Machine-learning estimates for known or invented materials (not first-principles results).

Ni(Hf) alloy at 500 K | ML-r²SCAN | Gibbs energy of GB segregation -0.90 eV
crystalline W3TaC4 in contact with a-Al2O3 | ML-r²SCAN (remark: a learned potential made the glass) | rigid work of separation 1.25 J/m²
tetragonal Ni3La2P4 in P-4m2 | ML-r²SCAN | B_0 124 GPa
amorphous GaSiTeSe (atomic ratio Ga:Si:Te:Se = 10:13:14:63) | an ML model of a learned potential | mass density 4.10 g/cm^3
CsCl-type TiRe(110)/cubic GaSb(110) junction | ML-r2SCAN+rVV10 (remark: this method failed a lab check) | interfacial work of separation 2.66 J/m²
Ta5Ni5Pd6Rh4 in P4/mmm, (111) surface | ML-r²SCAN | ΔE_ads(NH3) at the r²SCAN level -1.32 eV
amorphous In–Hf–O (24.3 at.% In, 13.1 at.% Hf and 62.6 at.% O) | ML-r²SCAN (remark: a learned potential made the glass) | zero-frequency dielectric constant 17.5
amorphous Al–W–O–N (18.6 at.% Al, 16.5 at.% W, 39.6 at.% O and 25.3 at.% N) | ML-r2SCAN with HSE06's shift (remark: a learned potential made the glass; this method failed a lab check) | predicted Tauc optical gap 3.40 eV
orthorhombic ReCuZn3Ti2 in Cmcm, (001) facet | ML-r²SCAN | WF 4.33 eV
CuGaHfS4 in P4122 | ML-r²SCAN | ion-clamped dielectric constant 9.5
cubic Zn in Fm-3m, dilute solid solution of niobium | ML-r²SCAN | solution energy referenced to the solute's elemental chemical potential 0.27 eV
tetragonal Zr3B2 in P4/mbm, (111) facet | ML-PBEsol | E_surf 2.33 J/m²